Machine-learning estimates, not calculations

Formula; Method; Remark; Work of separation W_sep [J m-2]
Hf(0001) on WB(112); surrogate r2SCAN+rVV10; this method has passed no lab check, and failed one on pairs that react; 4.8
RbLuO2(0001) (R-3m) with a WSi2(110) (I4/mmm) overlayer; surrogate r2SCAN+rVV10; this method failed a lab check: work of separation; 0.6
ZrPtGe(001) (Pnma) with a Cu(111) (Fm-3m) overlayer; surrogate r2SCAN+rVV10; -; 3.1
Tb(10-11) (P6_3/mmc) with a Mo(110) (Im-3m) overlayer; surrogate r2SCAN+rVV10; -; 3.2
Nd2O3(01-11) (P-3m1) with a GeSe(100) (Pnma) overlayer; surrogate r2SCAN+rVV10; -; 0.7
P63/mmc Ti(0001) on Cmcm Hf3AlN(010); surrogate r2SCAN+rVV10; -; 4
HfW2(111) (Fd-3m) with a MgPd(111) (Pm-3m) overlayer; surrogate r2SCAN+rVV10; -; 4
P21/c Co2Al9(001) on Fm-3m Au(111); surrogate r2SCAN+rVV10; -; 2.8
K(110) on N-terminated Ti3AlN(001); surrogate r2SCAN+rVV10; this method has passed no lab check, and failed one on pairs that react; 0.7
CaAg(010) (Cmcm) with a Hf2Te(100) (C2/m) overlayer; surrogate r2SCAN+rVV10; -; 1.3
Ag2BaSnS4(001) (I222) with an Y4C5(110) (Pbam) overlayer; surrogate r2SCAN+rVV10; this method failed a lab check: work of separation; 1.4
YAg(110) (Pm-3m) with a Nb5Si3(110) (I4/mcm) overlayer; surrogate r2SCAN+rVV10; -; 2.9
I4mm Pb2ZrTiO6(110) [perovskite (100)] on P-3m1 SrMg2Sb2(0001); surrogate r2SCAN+rVV10; -; 1.3
YScO3(110) (Pnma) with a Pd2Si(0001) (P-62m) overlayer; surrogate r2SCAN+rVV10; this method failed a lab check: work of separation; 1.3
CdS(110) (F-43m) with a RbTmO2(0001) (R-3m) overlayer; surrogate r2SCAN+rVV10; -; 0.3
CuAu(101) on CaTiO3(001); surrogate r2SCAN+rVV10; this method failed a lab check: a work of adhesion's change between two substrates; 0.8